These calculated values have been blurred a little, so none is exact

At the approximate DFT-HSE06 level, Si_Hf-Si_Hf in m-HfO₂ (remark: some electrons of Si_Hf–Si_Hf(-4) may be the host's own; Si_Hf–Si_Hf(-4) may not be converged) shows a (-2/-4) CTL above the VBM of 5.26 eV.
At the approximate DFT-r2SCAN level, Si migration by the interstitial mechanism in Al2O3 (space group C2/m) (θ-phase, charge 0) shows a migration energy barrier along the [0 1 0] direction of 0.39 eV.